Machine-learning estimates (not calculations)

- B6H7AuAs4 (space group P-1): ML-r2SCAN+rVV10 estimated minimum direct band gap with spin-orbit coupling 1.6 eV
- BiSbS4 (space group C2/c): ML-HSE06 estimated minimum direct band gap with spin-orbit coupling 1.5 eV
- Mg2LiSbS4 (space group Fmm2): ML-HSE06 estimated minimum direct band gap with spin-orbit coupling 1.8 eV
- ordered Na0.5K0.5PbBr3 (space group R3): ML-HSE06 estimated minimum direct band gap with spin-orbit coupling 2.5 eV
- RbCsO (space group Pnma): ML-HSE06 estimated minimum direct band gap with spin-orbit coupling 2.9 eV
- Zr2HfS6 (space group P4/nnc): ML-GW (G0W0 from HSE06) estimated minimum direct band gap with spin-orbit coupling 1.9 eV
- bromine(I) fluoride (BrF) (space group P2_1/c): ML-HSE06 estimated minimum direct band gap with spin-orbit coupling 3.3 eV
- Ga4Si3Pb4S16 (space group Cc): ML-r2SCAN+rVV10 estimated minimum direct band gap with spin-orbit coupling 2.2 eV
- Mn2CdSiTe3S (space group Cm): ML-GW (G0W0 from r2SCAN) estimated minimum direct band gap with spin-orbit coupling 1.8 eV
- KTlCu2Cl4 (space group I222): ML-r2SCAN+rVV10 estimated minimum direct band gap with spin-orbit coupling 2.4 eV
- H7C9N2OF (space group P212121): ML-HSE06 estimated minimum direct band gap with spin-orbit coupling 4.3 eV
- K2HfSbBr5F4 (space group Pnc2): ML-HSE06 estimated minimum direct band gap with spin-orbit coupling 4.1 eV
- C28H22Cl2N4O8Ir2 (space group P-1): ML-r2SCAN+rVV10 estimated minimum direct band gap with spin-orbit coupling 1.5 eV
- C22H20Ru2O18Nb2 (space group P-1): ML-r2SCAN+rVV10 estimated minimum direct band gap with spin-orbit coupling 2.1 eV
- ordered SbTe0.5S2.5 (space group Pmmn): ML-r2SCAN+rVV10 estimated minimum direct band gap with spin-orbit coupling 0.6 eV
- Tl4SrCdO8 (space group R3m): ML-HSE06 estimated minimum direct band gap with spin-orbit coupling 0.8 eV
- Rb3TeF (space group Pm-3m): ML-r2SCAN+rVV10 estimated minimum direct band gap with spin-orbit coupling 2.6 eV
- Sc3AsSe6 (space group C222_1): ML-HSE06 estimated minimum direct band gap with spin-orbit coupling 1.6 eV
- NaScTe2 (space group R-3m): ML-HSE06 estimated minimum direct band gap with spin-orbit coupling 2.0 eV
- W3S4Se2 (space group C2): ML-HSE06 estimated minimum direct band gap with spin-orbit coupling 1.4 eV
- K2Na3Nd2LuF14 (space group C2/m): ML-HSE06 (remark: 4f levels left out) estimated minimum direct band gap with spin-orbit coupling 8.5 eV
- silver astatide (AgAt) (space group P-3m1): ML-HSE06 estimated minimum direct band gap with spin-orbit coupling 0.8 eV
- RbPaOBr4 (space group C2/m): ML-r2SCAN+rVV10 estimated minimum direct band gap with spin-orbit coupling 2.3 eV
- NaH2SBr (space group Pmma): ML-r2SCAN+rVV10 estimated minimum direct band gap with spin-orbit coupling 4.6 eV
- K4ZrSe4 (space group P4_2/nmc): ML-HSE06 estimated minimum direct band gap with spin-orbit coupling 3.7 eV
- Rb2NiPt2S4 (space group Fmmm): ML-r2SCAN+rVV10 estimated minimum direct band gap with spin-orbit coupling 1.0 eV
- BiSb3S6 (space group P4/mmm): ML-r2SCAN+rVV10 estimated minimum direct band gap with spin-orbit coupling 0.6 eV
- AuYO4 (space group P2/m): ML-HSE06 estimated minimum direct band gap with spin-orbit coupling 2.8 eV
- BaHg3TeSe3 (space group P1): ML-r2SCAN+rVV10 estimated minimum direct band gap with spin-orbit coupling 1.2 eV
- Ba6N3H2I (space group R3): ML-HSE06 estimated minimum direct band gap with spin-orbit coupling 2.2 eV
- Cs5AgAs2 (space group P6_3/mmc): ML-HSE06 estimated minimum direct band gap with spin-orbit coupling 1.0 eV
- BeGa2Te2 (space group Ibam): ML-HSE06 estimated minimum direct band gap with spin-orbit coupling 0.9 eV